Surrogate-model predictions

cubic GaAs (111)B on a β-YSF (0001) substrate | ML-r²SCAN+rVV10 | work of separation 0.66 J/m²
hexagonal CuAlO2 (10-10) on an orthorhombic Sr3Sn2O7 (100) substrate | ML-r²SCAN+rVV10 | work of separation 0.56 J/m²
Im-3m Ir3Ge7(110) on Fm-3m PtIn2(110) | ML-r²SCAN+rVV10 | work of separation 2 J/m²
Rh (001) on top of WO3 (010) | ML-r²SCAN+rVV10 (remark: this method failed a lab check: a work of adhesion's change between two substrates) | work of separation 0.94 J/m²
Cmcm V2B3(010) on Pnma HfSi(001) | ML-r²SCAN+rVV10 | work of separation 3.65 J/m²
P4/mmm FePt(100) on Pnma Ru2Si(010) | ML-r²SCAN+rVV10 | work of separation 4.3 J/m²
hexagonal Zr5Si3 (0001) on a fcc Rh (111) substrate | ML-r²SCAN+rVV10 | work of separation 4.8 J/m²
P-3m1 SiTe2(0001) on Fm-3m DyH2(111) | ML-r²SCAN+rVV10 | work of separation 1.58 J/m²
tetragonal Ta5Si3 (110) on a cubic LaMg (110) substrate | ML-r²SCAN+rVV10 | work of separation 2.76 J/m²
orthorhombic Nb3B4 (001) on a tetragonal CoSn2 (100) substrate | ML-r²SCAN+rVV10 | work of separation 2.93 J/m²
orthorhombic Zr3AlN (001) on a rhombohedral Al4C3 (0001) substrate | ML-r²SCAN+rVV10 (remark: this method failed a lab check: work of separation) | work of separation 2.12 J/m²
hexagonal Cr2AlC (0001) on a trigonal V6C5 (0001) substrate | ML-r²SCAN+rVV10 | work of separation 6.36 J/m²